Predictions of a model fitted to DFT for real and hypothetical materials

## junction between PbTiO3 and CaGe0.5Sn0.5O3 on SrTiO3(001)
an ML model of a dielectric-dependent hybrid with spin–orbit coupling results
remark: this method failed a lab check
valence band offset ΔEv (positive if lower in CaSn0.5Ge0.5O3): 1.8 eV

## Ag(001) on top of rock salt-type ScN(001)
ML-r²SCAN+rVV10 with HSE06 band edges results
n-type SBH: -0.1 eV

## Ac2MgGa in #123
ML-r²SCAN+rVV10 results
predicted bandgap: 0.0 eV

## orthorhombic AlInN2(100) [wurtzite (11-20)] on a cubic Th3P4(100) substrate, coincidence cell 2
ML-r²SCAN+rVV10 results
remark: this method failed a lab check
ideal work of separation: 1.9 J m⁻²

## amorphous Si84Cu16 oxide
ML-r²SCAN+rVV10 results
remark: a learned potential made the glass
formation energy: -2.8 eV atom⁻¹

## RuAl(110)/SnS monolayer contact
ML-r²SCAN+rVV10 results
unrelaxed separation energy per unit area: 2.5 J m⁻²

## CaZn11 in #141
ML-r²SCAN results
plasma frequency ωp: 4.2 eV

## Cu7Ga in #225, paired Ga-on-Cu and Cu-on-Ga antisites, charge: 0
ML-r²SCAN results
formation energy of a pair of neighbouring anti-site defects: 0.1 eV

## Sr2TiVPO9 in #9
ML-r²SCAN results
predicted bandgap: 2.9 eV

## Sr5Sn2P6(001) slab in #55, from the bulk band edges
ML-r²SCAN+rVV10 results
ionization potential: 2.7 eV

## CdTe/Cd0.75Mg0.25Se on CdS0.5625Se0.4375(001)
ML-HSE06 with spin–orbit coupling results
remark: this method failed a lab check
conduction band offset ΔEc (positive if lower in CdTe): -0.5 eV

## bilayer TaSe2Br2
ML-r²SCAN+rVV10 results
remark: this method failed a lab check
W_sep: 0.23 J m⁻²

## Ca4IrO6 in R-3c, (01-15) surface
ML-r²SCAN results
ionization potential: 3.0 eV

## Co2Sb11Se8 in #58
ML-r²SCAN results
predicted bandgap: 0.0 eV

## film of rhombohedral NiS(02-21) on orthorhombic AlGaN2(100) [wurtzite (11-20)], coincidence cell 4
ML-r²SCAN+rVV10 with HSE06 band edges results
remark: this method failed a lab check
n-type SBH: 2.2 eV

## CdBeTe2 in #122, Mg-on-Cd substitution
ML-HSE06 results
remark: further charges may be stable
acceptor ionization energy (1-/0): 2.6 eV